Machine-learning estimates, not calculations

trigonal Ta2C(01-11) on tetragonal MgF2(100) | ML-r²SCAN+rVV10 (remark: this method failed a lab check: work of separation) | work of separation: 0.66 J/m^2
orthorhombic SrSi6N8(100) on rhombohedral RbLaSe2(10-14) | ML-r²SCAN+rVV10 | work of separation: 1.58 J/m^2